Q: What does ML-r²SCAN give for CaRuPtGe2 in I-4m2, no. 119?
A: The bulk modulus is 120 GPa.

Q: What does ML-r²SCAN give for Ge2NbO4 in I4/mmm, no. 139?
A: The predicted bandgap energy is 0.00 eV.

Task: estimate the ML-r²SCAN+rVV10 with HSE06 band edges result for a cubic LiAlSi(110)/trigonal Pr2O3(01-11) stack (remark: 4f levels left out).
Answer: band offset VBM(LiAlSi) − VBM(Pr2O3) 3.56 eV

Task: estimate the ML model of a dielectric-dependent hybrid with spin–orbit coupling result for the junction between β-Ga0.75Al1.25O3 and β-Al0.75In0.5Ga0.75O3, strained to β-Al0.5Ga1.5O3 (−201) (remark: this method failed a lab check).
Answer: band offset CBM(β-Al0.75In0.5Ga0.75O3) − CBM(β-Al1.25Ga0.75O3) -0.94 eV

Q: What does ML-r²SCAN give for the NbIr/3C-SiC(100) interface?
A: The interface energy is 1.65 J/m2.

Task: estimate the ML-r²SCAN+rVV10 result for K(110) deposited on NiGe(011) (MnP type) (remark: this method failed a lab check).
Answer: work of separation W_sep 1.24 J/m2

Task: estimate the ML-r²SCAN+rVV10 result for Mg2Sb3 in P21/c, no. 14.
Answer: hole effective mass m_h* 0.46 m0

Q: What does ML-HSE06 give for B14H19N3 in P-1, no. 2?
A: The predicted bandgap energy is 5.14 eV.